# Neural-network predictions for materials that may not exist (not simulated directly)

formula, space group, case, method, remark, result
AlAs₁₋ₓPₓ (x = 0.5625)/AlₓGa₁₋ₓP (x = 0.5) heterojunction grown on GaAs(001), -, -, ML-HSE06+SOC, this method failed a lab check, conduction band offset (Al₀.₅Ga₀.₅P relative to AlAs₀.₄₃₇₅P₀.₅₆₂₅) 0.05 eV
monolayer GeS on Zn(10-10), -, -, ML-r2SCAN+rVV10, -, unrelaxed work of separation W_sep 0.52 J/m^2
hexagonal MnCu₄Zn₆, P6̄m2, (112̄0) surface plane, ML-r2SCAN meta-GGA, -, WF 4.45 eV
Y2Rh3AuHg2, Pm, (010) surface, ML-r2SCAN meta-GGA, -, E_surf 1.25 J/m^2
tetragonal Cr₄Pb, I4/m, (001) surface plane, ML-r2SCAN meta-GGA, -, WF 4.08 eV
Ti3CrCo2, Cmmm, (100) surface, ML-r2SCAN+rVV10, -, E_surf 2.52 J/m^2
In₀.₂₅Ga₀.₇₅As₀.₁₈₇₅Sb₀.₈₁₂₅/AlAs₁₋ₓSbₓ (x = 0.9375) heterojunction grown on InAs₀.₆₈₇₅P₀.₃₁₂₅(001), -, -, ML-HSE06+SOC, this method failed a lab check, valence band offset (In₀.₂₅Ga₀.₇₅As₀.₁₈₇₅Sb₀.₈₁₂₅ relative to AlAs₀.₀₆₂₅Sb₀.₉₃₇₅) 0.43 eV
orthorhombic Cr₃GaC, Cmcm, (130) surface plane, ML-r2SCAN meta-GGA, -, F adsorption energy (r2SCAN) -1.18 eV